Estimated by a model fitted to DFT

Ca(111) on MgAl2O4(001) (spinel structure) by surrogate r2SCAN+rVV10 (remark: this method failed a lab check: a work of adhesion's change between two substrates) => work of separation 0.59 J/m²
trigonal Ni2In3(0001) deposited on cubic Al(111) by surrogate r2SCAN+rVV10 => work of separation 1.67 J/m²
Pm-3m YPt3(110) on Pm-3m PbTiO3(100) by surrogate r2SCAN+rVV10 (remark: this method failed a lab check: work of separation) => work of separation 1.93 J/m²
Na(110) bonded to TiSi(110) (FeB type) by surrogate r2SCAN+rVV10 (remark: this method has passed no lab check, and failed one on pairs that react) => work of separation 1.04 J/m²
P63/mmc La(0001) on Pm-3n Nb3Sn(111) by surrogate r2SCAN+rVV10 => work of separation 2.72 J/m²
Fm-3m PmPo(100) on Cmmm Nb5B6(010) by surrogate r2SCAN+rVV10 => work of separation 2.65 J/m²
cubic Ir(111) deposited on rhombohedral RbLuS2(10-14) by surrogate r2SCAN+rVV10 (remark: this method failed a lab check: work of separation) => work of separation 1.34 J/m²
hexagonal Cd(0001) deposited on orthorhombic Si2N2O(110) by surrogate r2SCAN+rVV10 (remark: this method failed a lab check: work of separation) => work of separation 0.95 J/m²
hexagonal Zr5Si3(10-10) deposited on orthorhombic CaTiO3(001) by surrogate r2SCAN+rVV10 (remark: this method failed a lab check: work of separation) => work of separation 2.31 J/m²
cubic Li3Sb(111) deposited on cubic K2S(111) by surrogate r2SCAN+rVV10 => work of separation 0.47 J/m²
hexagonal Ru(10-10) deposited on cubic Ti3AlN(100) by surrogate r2SCAN+rVV10 => work of separation 4.76 J/m²
cubic NbN(100) deposited on hexagonal Sr(0001) by surrogate r2SCAN+rVV10 => work of separation 1.21 J/m²
orthorhombic TaIrTe4(001) deposited on cubic CoSi2(111) by surrogate r2SCAN+rVV10 => work of separation 0.6 J/m²
cubic HoHg(100) deposited on tetragonal Pd4Se(001) by surrogate r2SCAN+rVV10 => work of separation 4.35 J/m²
R-3m Sb(0001) on Im-3m Ir3Ge7(110) by surrogate r2SCAN+rVV10 => work of separation 1.13 J/m²
hexagonal Os(0001) deposited on cubic Cs2PbCl6(111) by surrogate r2SCAN+rVV10 (remark: this method failed a lab check: work of separation) => work of separation 1.56 J/m²
rhombohedral YOF(0001) deposited on tetragonal Dy2O2Te(101) by surrogate r2SCAN+rVV10 => work of separation 0.63 J/m²
cubic NdHg(100) deposited on cubic FeS2(100) by surrogate r2SCAN+rVV10 (remark: this method failed a lab check: work of separation) => work of separation 3.71 J/m²
tetragonal CuAl2(110) deposited on hexagonal BN(0001) by surrogate r2SCAN+rVV10 (remark: this method failed a lab check: work of separation) => work of separation 0.47 J/m²
Fm-3m NiSi2(110) on Im-3m Fe(110) by surrogate r2SCAN+rVV10 => work of separation 4.13 J/m²
cubic LuPd(110) deposited on cubic FeNi3(100) by surrogate r2SCAN+rVV10 => work of separation 3.76 J/m²
cubic NbIr3(111) deposited on tetragonal Nb3Si2(110) by surrogate r2SCAN+rVV10 => work of separation 5.11 J/m²
cubic Ta(100) deposited on trigonal Mg3Sb2(01-11) by surrogate r2SCAN+rVV10 (remark: this method failed a lab check: work of separation) => work of separation 2.14 J/m²
hexagonal ZrB2(10-11) deposited on rhombohedral Ti2O3(0001) by surrogate r2SCAN+rVV10 => work of separation 2.62 J/m²